Machine-learning estimates for possibly hypothetical materials:

[ML-DFT (r2SCAN)] SnPd2Pt4 in P21/m: ρ(300 K) = 26.4 μΩ-cm
[ML-HSE06 with spin–orbit coupling] In0.8125Ga0.1875As/In0.6875Ga0.3125As0.5P0.5 on In0.25Ga0.75As(001) (remark: this method failed a lab check): valence-band edge of In0.8125Ga0.1875As above that of In0.6875Ga0.3125As0.5P0.5 = 0.33 eV
[ML-r2SCAN+rVV10] YPd3 (111) on Ba2ZnN2 (001) (remark: this method failed a lab check): interfacial work of separation = 1.33 J m-2
[ML-r2SCAN+rVV10 with HSE06 band edges] cubic CdS (110)/La2TiO5 (001) interface: valence-band edge of CdS above that of La2TiO5 = 1.11 eV
[ML-DFT (r2SCAN)] Lu3O4 in C2/c: estimated Eg = 0.64 eV
[ML-DFT (r2SCAN)] film of CaCo on amorphous ZrO2, with 7 interfacial O atoms per nm² (remark: a learned potential made the glass): unrelaxed work of separation = 3.06 J m-2
[ML-r2SCAN with HSE06 band edges] YCuS2 in C2/m, Mg on Y's site (remark: further charges may be stable): (0/-1) defect level above the top of the valence band = 0.11 eV
[ML-r2SCAN+rVV10] PdV2Te6 in C2/m: bulk modulus B = 35.5 GPa
[ML-r2SCAN+U] β-K2CrO4, neutral Vac_O, under oxygen-rich conditions: energy of formation = 3.74 eV
[ML-HSE06+D3] W17TiSe36 in P-6m2: estimated Eg = 0.31 eV
[ML-DFT (r2SCAN)] GeSi2S2 in P-1: enthalpy of formation = -0.37 eV atom⁻¹
[ML-r2SCAN+rVV10 with HSE06 band edges] MoP2 (111) contact to K3Sb (10-10) (remark: this method failed a lab check): n-type Schottky barrier height = 0.16 eV
[ML-DFT (r2SCAN)] Ir4ZnB3 in Pmmm: enthalpy of formation = -0.27 eV atom⁻¹
[ML-hybrid DFT (HSE06)] OCl2 in Imm2: estimated Eg = 3.46 eV
[ML-r2SCAN+rVV10] ZnBeTeSe in R3m: bulk modulus B = 64 GPa
[ML-hybrid DFT (HSE06)] CsLiMo3O10 in Pnma: estimated Eg = 4.24 eV
[ML-r2SCAN+rVV10] monolayer MoSSe (Se side down) on a Cd (10-10) electrode: unrelaxed work of separation W_sep = 0.43 J m-2
[ML-hybrid DFT (HSE06)] NaBa3GeO6 in R-3c: estimated Eg = 0.00 eV
[ML-DFT-PBEsol] Sc3Ti2Cu3SiHg9 in P6_3/mmc: rigidity modulus = 33.0 GPa
[ML-r2SCAN with hybrid band edges] amorphous Sb2O5 in contact with InGaAs2 (remark: a learned potential made the glass; this method failed a lab check): CBO (Sb2O5 minus InGaAs2) = 0.17 eV
[ML-DFT (r2SCAN)] ordered Hf0.5Ti0.5O2 in C2/c, (010) surface plane: ionisation energy = 8.15 eV
[ML-r2SCAN+rVV10 with HSE06 band edges] monolayer SnS2 on an In (101) electrode (remark: this method failed a lab check): n-type Schottky barrier height = 0.16 eV
[ML-DFT (r2SCAN)] AgPd(BiF4)F2 in P1: clamped-ion dielectric permittivity ε(∞) = 3.53
[ML-DFT (r2SCAN)] CoZnPt in Ama2, (010) surface plane: workfunction = 4.71 eV